Rough figures, taken from calculations and perturbed at random.

With exchange and correlation described by approximate r²SCAN with HSE06 band edges, the p-type SBH for the amorphous HfSiO4–Nb3Pd interface (remark: a learned potential made the glass; doubtful) is 4.5 eV.
When rhombohedral As (0001) on a tetragonal AlGaAs2 (100) [zincblende (110)] substrate (remark: this method failed a lab check: a barrier's change between two metals on one substrate) is treated with approximate r²SCAN+rVV10 with HSE06 band edges, the p-type SBH is 1.79 eV.
For Zr3Ti on amorphous ZrO2 (remark: a learned potential made the glass; doubtful), the approximate r²SCAN with HSE06 band edges p-type SBH is about 4.3 eV.
When the Ga2AsP (001)/ScCu interface (remark: this method failed its lab check) is treated with approximate r²SCAN with HSE06 band edges, the p-type SBH is about 1.3 eV.
Evaluating the p-type SBH for the Ge (001)/Zr5Si3 interface with approximate r²SCAN with HSE06 band edges gives -0.3 eV.
Approximate r²SCAN with HSE06 band edges puts the p-type SBH for CuAl on InP(001) (remark: this method failed its lab check) at 1.18 eV.
With exchange and correlation described by approximate r²SCAN with HSE06 band edges, the p-type SBH for crystalline HfZrC2 on amorphous ZrO2 with 7 O/nm² between them (remark: a learned potential made the glass; doubtful) is 4.2 eV.
If you need the p-type SBH for TaRh3 on InGaAs2(110) (remark: this method failed its lab check), approximate r²SCAN with HSE06 band edges gives about 0.8 eV.
Entry for the AlN (000-1)/Pd3B interface (remark: this method failed its lab check): approximate r²SCAN with HSE06 band edges p-type SBH = about 3.03 eV.
The approximate r²SCAN with HSE06 band edges p-type SBH for largely disordered Mg on amorphous HfSiO4 with 7 O/nm² between them (remark: a learned potential made the glass; doubtful) is about 5.59 eV.
For the p-type SBH for Ir on F-terminated diamond(110) (remark: this method failed its lab check), the approximate r²SCAN with HSE06 band edges value is 3.21 eV.
Approximate r²SCAN with HSE06 band edges p-type SBH for the GaAs (001)/AuZn interface (remark: this method failed its lab check): 0.1 eV.
For the p-type SBH of the 3C-SiC (001)/ZrH interface (remark: this method failed its lab check), approximate r²SCAN with HSE06 band edges yields 1.6 eV.
For the p-type SBH for the amorphous HfO2–largely disordered NiTa interface (remark: a learned potential made the glass; doubtful), the approximate r²SCAN with HSE06 band edges value is 4.3 eV.
Result for cubic TaIr3 (100) on a spinel Co3O4 (100) substrate (remark: this method failed a lab check: a barrier's change between two metals on one substrate), approximate r²SCAN+rVV10 with HSE06 band edges level, p-type SBH: 1.92 eV.
Method: approximate r²SCAN+rVV10 with HSE06 band edges; property: p-type SBH; structure: 1L WSSe (S side down) supported on Ir (110) (remark: this method failed a lab check: a barrier's change between two contacts, against spectra); value: about 0.86 eV.
